Estimated by a model fitted to DFT

* 4H-SiC, substitutional chlorine on the carbon sublattice next to scandium at a silicon site: ML-estimated HSE06 (remark: shallow levels aren't counted) transition level above valence band (+1/0) 2.6 eV
* h-BN in P63/mmc, C substituting for N paired with an extra, interstitial Cl atom: estimated HSE06 (remark: shallow levels aren't counted) ε(0/-2) referenced to the valence band edge 5.05 eV
* bixbyite In2O3, Te_O-Zn_In complex: ML-predicted HSE06 (remark: shallow levels aren't counted) transition level for +5/+3 relative to the VBM 1.1 eV
* HfO2 in Pca21, nearest-neighbor pair of titanium replacing a hafnium atom and lutetium in place of one hafnium atom: ML-predicted HSE06 (remark: shallow levels aren't counted) thermodynamic charge transition level (-2/-3) from the valence band 5.37 eV